Rough figures, taken from calculations and perturbed at random.

Modelling the Ge_Si–Zn_Si center in elemental silicon with approximate r2SCAN, one finds that the minimum energy found with respect to the nearest pair for charge -2 and defect–defect distance 4.52 Å is about -0.34 eV.
In this work, the minimum energy found with respect to the nearest pair for charge +1 and defect–defect distance 4.52 Å for the As_Si–C_Si center in elemental silicon at the approximate r2SCAN level is -0.74 eV.
In approximate r2SCAN, the minimum energy found with respect to the nearest pair for charge -3 and defect–defect distance 3.88 Å associated with the C_O–Y_Zr center in monoclinic zirconium(IV) oxide (P2_1/c) is -0.36 eV.
The minimum energy found with respect to the nearest pair for charge 0 and defect–defect distance 4.54 Å obtained with approximate r2SCAN for Lu on Hf's site next to Nb on Hf's site in monoclinic HfO2 (P21/c) is about 0.40 eV.
Evaluating the minimum energy found with respect to the nearest pair for charge 0 and defect–defect distance 4.82 Å for the Al_Zr–F_O center in hafnium zirconate (Pc, ordered arrangement of the alloy atoms) with approximate r2SCAN gives 0.54 eV.
If you need the minimum energy found with respect to the nearest pair for charge +4 and defect–defect distance 4.13 Å for the v_O–v_O center in tetragonal rutile tin(IV) oxide (remark: v_O–v_O(+4) may not be converged), approximate r2SCAN gives about 0.90 eV.
The minimum energy found with respect to the nearest pair for charge -2 and defect–defect distance 4.02 Å that approximate r2SCAN assigns to the N_O–Y_Zr center in hafnium zirconate (Pc, ordered arrangement of the alloy atoms) is -0.34 eV.
With the approximate r2SCAN functional, the minimum energy found with respect to the nearest pair for charge 0 and defect–defect distance 4.22 Å for the Ge_Y–N_O center in cubic yttrium sesquioxide (Ia-3) works out to about 0.93 eV.
This section concerns the O_C–Si_C center in 4H-carborundum (P6_3mc), whose minimum energy found with respect to the nearest pair for charge +2 and defect–defect distance 4.35 Å in approximate r2SCAN is about 0.04 eV.
Entry for the Cl_Te–v_Zn center in zinc telluride: approximate r2SCAN minimum energy found with respect to the nearest pair for charge -1 and defect–defect distance 5.07 Å = 0.3 eV.
For the minimum energy found with respect to the nearest pair for charge +1 and defect–defect distance 5.02 Å for the Al_Zr–v_O center in monoclinic zirconium(IV) oxide (P2_1/c), the approximate r2SCAN value is 1.09 eV.
